Estimates, from a fitted model

# ML-estimated energy gap [electronvolts]; ML-estimated bulk modulus K [gigapascals]; ML-estimated melting point [K]; ML-estimated volume per atom [Å³]; ML-estimated room-temperature thermal conductivity [W m⁻¹ K⁻¹]
LiAlSe2O6 (I-42d) = 5.66 51 948 12.22 2.3
Li2CdPb3S8 = 1.56 38.8 926 23.1 0.80
B5.2Lu0.8O (R-3m) = 2.27 212 2524 8.72 24
BLuS3 = 2.94 67 1431 19.34 2.8
Ba3GeTeO8 = 3.94 90 1793 15.46 1.4
Na0.96Cs0.04NiPS4 = 1.83 24.9 1025 21.4 1.9
MgScAgTe3 = 1.03 42.7 1269 27.2 0.8
K0.99Li0.01N3 = 5.43 18.5 620 16.50 2.3
SrH2Cl2O5 = 6.51 27.5 557 13.98 1.4
Sr0.1Ca2.9Cd2As4 (C2/m) = 0.93 52 1495 24.3 1.3
Hg2Se4Si = 1.61 40.9 980 25.6 0.62
Ga0.5Fe1.5Co2Se2O3 = 0.68 99 1377 14.16 3.7
RbGeAuS3 = 2.48 17.8 881 26.6 0.76
ordered K0.8Li1.2O = 4.47 47.5 1163 13.43 3.7
Na0.25K0.75NiF3 = 5.16 73 1300 12.92 3.1
Sr0.02Ba0.98Nb2V2O11 = 2.08 63 1599 14.92 2.1